# Estimates from a network trained on simulations for real and hypothetical materials

With ML-r²SCAN, we obtain for a neutral missing Pt atom in tetragonal CaSn₆Bi₆Pt₄ (P4/mmm) a change of the net moment by a vacancy of 0.00 μB.
Calculations on a neutral missing N atom in tetragonal PdCu₃₉N₄₀ (I4) with ML-r²SCAN yield a change of the net moment by a vacancy of 0.00 μB.
With ML-r²SCAN+rVV10, we obtain for a neutral missing S atom in tetragonal ordered ZnTe₀.₂₅S₀.₇₅ (I4̄2m) a change of the net moment by a vacancy of 0.00 μB.
With ML-r²SCAN+rVV10, we obtain for a neutral Na vacancy in NaYTe2 (R-3m) a change of the net moment by a vacancy of 0.03 μB.
Calculations on a neutral Co vacancy in Co37C35 (P3m1) with ML-r²SCAN yield a change of the net moment by a vacancy of 0.01 μB.
Calculations on a neutral missing N atom in hexagonal AlLa₄N₃ (P6₃/mmc) with ML-r²SCAN yield a change of the net moment by a vacancy of 0.00 μB.
Calculations on a neutral missing O atom in monoclinic Ca₃HfSnHgO₈ (P2₁) with ML-r²SCAN yield a change of the net moment by a vacancy of 0.00 μB.
With ML-r²SCAN+rVV10, we obtain for a neutral missing Se atom in monoclinic KAsSeS (Cc) a change of the net moment by a vacancy of 0.00 μB.
With ML-r²SCAN, we obtain for a neutral missing O atom in orthorhombic Li₂Ca₃₀Zn₈O₃₉ (Cmmm) a change of the net moment by a vacancy of 0.00 μB.
Calculations on a neutral missing Se atom in rhombohedral Ba₄As₂Se₇ (R3̄m) with ML-r²SCAN+rVV10 yield a change of the net moment by a vacancy of 0.00 μB.
With ML-r²SCAN, we obtain for a neutral missing Sb atom in orthorhombic TlSbS₂ (thallium antimony sulfide) (Cmme) a change of the net moment by a vacancy of 0.31 μB.
Calculations on a neutral missing O atom in tetragonal Sc₂Mn₂O₃Se₂ (I4/mmm) with ML-r²SCAN yield a change of the net moment by a vacancy of 0.00 μB.
Calculations on a neutral missing Mg atom in monoclinic Mg₆Ag₃La (P2₁/m) with ML-r²SCAN yield a change of the net moment by a vacancy of 0.00 μB.
Calculations on a neutral missing Te atom in tetragonal ordered Zn₀.₂₅Cd₀.₇₅Te (P4₂/mmc) with ML-r²SCAN+rVV10 yield a change of the net moment by a vacancy of 0.00 μB.
With ML-r²SCAN, we obtain for a neutral missing O atom in tetragonal Sr₂Ta₅O₉ (P4/mmm) a change of the net moment by a vacancy of 0.01 μB.
With ML-r²SCAN, we obtain for a neutral missing C atom in orthorhombic Zr₃CuC (Cmcm) a change of the net moment by a vacancy of 0.00 μB.